CsGdBeS3 in Cmcm, #63
functional: ML-r²SCAN+rVV10
estimated energy gap: 2.89 eV

Nb2SeS2BrCl2 in Pbcn, #60
functional: ML-r²SCAN+rVV10
estimated energy gap: 0.97 eV

Y3Ni8Zn in R3m, #160
functional: ML-r²SCAN
estimated energy gap: 0.00 eV

Pa2TaSe3Cl3O3 in P-1, #2
functional: ML-r²SCAN+rVV10
estimated energy gap: 0.85 eV